Output of a DFT surrogate for possibly hypothetical materials (not calculations):

ML-r2SCAN+rVV10 predicts that MoO₂(010) with a Pt(001) overlayer (remark: this method failed a lab check) has a work of separation of 1.43 J/m2.
ML-r2SCAN+rVV10 gives Mo-ended Mo₂B(001) with a Ca(111) overlayer (remark: this method failed a lab check) a work of separation of 2.28 J/m2.
ML-r2SCAN+rVV10 gives Au(001) on LaAlO3(11−20) (rhombohedral perovskite structure) (remark: this method failed a lab check) a work of separation of 0.92 J/m2.
ML-r2SCAN+rVV10 predicts that Cu3Au(111) on NaCl(001) (rock salt structure) (remark: this method failed a lab check) has a work of separation of 0.40 J/m2.
ML-r2SCAN+rVV10 gives Mo-ended MoC(0001) with a Co(0001) overlayer (remark: this method failed a lab check) a work of separation of 4.88 J/m2.
ML-r2SCAN+rVV10 predicts that YTaO₄(010) with a Mo(110) overlayer (remark: this method failed a lab check) has a work of separation of 1.37 J/m2.
ML-r2SCAN+rVV10 gives Li₂CO₃(001) with a Rh(111) overlayer (remark: this method failed a lab check) a work of separation of 0.51 J/m2.
ML-r2SCAN+rVV10 predicts that YF₃(010) with a Pt₃Sn(111) overlayer (remark: this method failed a lab check) has a work of separation of 0.40 J/m2.